Values estimated by a neural network (not calculations).

orthorhombic Mg2PdCuGa4(010) surface (Amm2, #38) | ML-r2SCAN | surface energy: 1.04 J/m2
NaYS2 (P4/mmm), (110) surface | ML-r2SCAN+rVV10 | surface energy: 0.62 J/m2
triclinic Fe7In(PO4)8(10-2) surface (P1, #1) | ML-r2SCAN+U | surface energy: 0.56 J/m2
tetragonal Pd5CoIn2(111) surface (P4/mmm, #123) | ML-r2SCAN | surface energy: 1.48 J/m2
MgPdO3 (R-3), (0001) surface | ML-r2SCAN | surface energy: 0.98 J/m2
triclinic Na4TeO5(010) surface (P-1, #2) | ML-r2SCAN+rVV10 | surface energy: 0.82 J/m2
LaAl2Si2 (I4/mmm), (001) surface | ML-r2SCAN | surface energy: 0.98 J/m2
triclinic Y7Ti4P12(011) surface (P-1, #2) | ML-r2SCAN | surface energy: 1.07 J/m2
Zn3LuAlO6 (R3m), (11-23) surface | ML-r2SCAN | surface energy: 1.35 J/m2
hexagonal DySn2Ga(10-16) surface (P63/mmc, #194) | ML-r2SCAN | surface energy: 0.66 J/m2
tetragonal Cu2SiP2(102) surface (I-42d, #122) | ML-r2SCAN | surface energy: 0.78 J/m2
orthorhombic SrLaAgSe3(010) surface (Cmcm, #63) | ML-r2SCAN+rVV10 | surface energy: 0.65 J/m2
orthorhombic SmScSn(010) surface (Pnma, #62) | ML-r2SCAN | surface energy: 1.14 J/m2
orthorhombic Ag2SbTe(111) surface (Amm2, #38) | ML-r2SCAN | surface energy: 0.31 J/m2
tetragonal Rh4PtIn5(101) surface (P4/mmm, #123) | ML-r2SCAN | surface energy: 1.31 J/m2
cubic LaSnO3(221) surface (Pm-3m, #221) | ML-r2SCAN+rVV10 | surface energy: 0.35 J/m2
cubic Pd3Pt(221) surface (Pm-3n, #223) | ML-r2SCAN | surface energy: 1.77 J/m2
Ir2Si3S3 (R-3), (21-31) surface | ML-r2SCAN | surface energy: 1.38 J/m2
monoclinic Li3NbSe4(10-1) surface (C2/c, #15) | ML-r2SCAN+rVV10 | surface energy: 0.39 J/m2
orthorhombic NaHgAsO4(111) surface (Pnma, #62) | ML-r2SCAN | surface energy: 0.54 J/m2
triclinic Na4LaNiB7WO18(01-1) surface (P-1, #2) | ML-r2SCAN | surface energy: 0.58 J/m2
rhombohedral Ag8AuTe6(10-11) surface (R-3, #148) | ML-PBEsol | surface energy: 0.30 J/m2
orthorhombic HfSe(010) surface (C222, #21) | ML-r2SCAN+rVV10 | surface energy: 1.41 J/m2
rhombohedral Na2Pb2TeSe2(01-15) surface (R3m, #160) | ML-r2SCAN+rVV10 | surface energy: 0.41 J/m2